According to ML-r2SCAN with HSE06's shift, amorphous B65Zn29W6 oxide (remark: a learned potential made the glass; this method failed a lab check) has a predicted band gap energy by the Tauc method of 4.98 eV.
According to ML-r2SCAN with HSE06's shift, amorphous Si57Na26Ba17 oxide (remark: a learned potential made the glass; this method failed a lab check) has a predicted band gap energy by the Tauc method of 5.80 eV.
At the ML-r2SCAN with HSE06's shift level, titanium aluminum oxynitride glass (Al/(Ti+Al) = 0.3, N/(N+O) = 0.35) (remark: a learned potential made the glass; this method failed a lab check) shows a predicted band gap energy by the Tauc method of 3.24 eV.
According to ML-r2SCAN with HSE06's shift, Te₀.₆₆Sb₀.₂₁Ge₀.₁₃ glass (remark: a learned potential made the glass; this method failed a lab check) has a predicted band gap energy by the Tauc method of 0.56 eV.
According to ML-r2SCAN with HSE06's shift, Ge₀.₃₈Te₀.₃₅As₀.₁₆S₀.₁₁ glass (remark: a learned potential made the glass; this method failed a lab check) has a predicted band gap energy by the Tauc method of 0.55 eV.
According to ML-r2SCAN with HSE06's shift, amorphous Al44Ge18Te38 (remark: a learned potential made the glass; this method failed a lab check) has a predicted band gap energy by the Tauc method of 1.19 eV.
According to ML-r2SCAN with HSE06's shift, Te₀.₈In₀.₁₁Ge₀.₀₉ glass (remark: a learned potential made the glass; this method failed a lab check) has a predicted band gap energy by the Tauc method of 0.61 eV.
According to ML-r2SCAN with HSE06's shift, amorphous Fe50Al50 oxide (remark: a learned potential made the glass; this method failed a lab check) has a predicted band gap energy by the Tauc method of 4.06 eV.